Estimates for ideal, clean interfaces

Formula & Functional & Remark & Result \\
\hline
Ti-terminated Ti2GaC(0001) with a Be(0001) overlayer & surrogate r2SCAN+rVV10 & this method has passed no lab check, and failed one on pairs that react & work of interfacial separation per unit area 4.4 J/m² \\
P4/mbm Ta3B2(100) on P3121 IrGe4(10-11) & surrogate r2SCAN+rVV10 & - & interface separation energy 3.8 J/m² \\
BaZrN2(001) covered by Y3Ge5(001) & surrogate r2SCAN+rVV10 & this method failed a lab check: work of separation & interface separation energy 0.8 J/m² \\
V3Sb(100) covered by TiAl3(101) & surrogate r2SCAN+rVV10 & - & interface separation energy 3.8 J/m² \\
SiC(110) (F-43m) covered by CrO2(101) & surrogate r2SCAN+rVV10 & this method failed a lab check: work of separation & interface separation energy 3.9 J/m² \\
SrPd2(111) covered by Ni3Si(111) & surrogate r2SCAN+rVV10 & - & interface separation energy 2.4 J/m² \\
P4/mmm Sr2Nb5O9(001) on Fm-3m BaS(100) & surrogate r2SCAN+rVV10 & this method failed a lab check: work of separation & interface separation energy 0.7 J/m² \\
NaCl(001) with an In(101) overlayer & surrogate r2SCAN+rVV10 & this method failed a lab check: a work of adhesion's change between two substrates & work of interfacial separation per unit area 0.3 J/m² \\